GdPO4·H2O (C2/c, No. 15) by ML-r2SCAN+U => estimated band-gap energy 5.16 eV
Gd3Y2Al6Ni12Ru (P1, No. 1) by ML-DFT-r2SCAN => shear modulus 55 GPa
amorphous Al78Ta22 oxide by ML-r2SCAN with HSE06's shift (remark: a learned potential made the glass; this method failed a lab check) => estimated optical band gap E_g from the Tauc plot 5.07 eV
ordered AlSb0.25As0.75 (P-43m, No. 215), Be_Al by ML-r2SCAN+rVV10 with HSE06 band edges (remark: further charges may be stable) => (−/0) acceptor level above the valence band 0.09 eV
Ba2(AsO4)F (Pnnm, No. 58), (221)-oriented surface, from the bulk band edges by ML-DFT-r2SCAN => VBM depth below vacuum 6.40 eV
BaSrY2S5 (Pbam, No. 55) by ML-DFT-r2SCAN => electron effective mass m* 0.55 m₀
a-Si0.61La0.21P0.18O1.985 by ML-r2SCAN+rVV10 (remark: a learned potential made the glass) => formation energy per atom -3.04 eV/atom
Ac2SeO2 (R-3m, No. 166) by ML-DFT-r2SCAN => shear modulus 42.4 GPa
amorphous Al69Ge18Na9Ca4 oxide by ML-r2SCAN+rVV10 (remark: a learned potential made the glass) => volumetric mass density 3.39 g/cm3
CaPd3Bi2 (C2/m, No. 12) by ML-DFT-r2SCAN => electron-phonon resistivity at 300 K 54 uOhm cm
Cd(0001) on CaF2(111) (fluorite structure) by ML-r2SCAN+rVV10 with HSE06 band edges => electron injection barrier 3.48 eV
P4/mmm MnPd(110)/R-3m SrCN2(01-12) Schottky contact by ML-r2SCAN+rVV10 with HSE06 band edges (remark: this method failed a lab check) => electron injection barrier 1.78 eV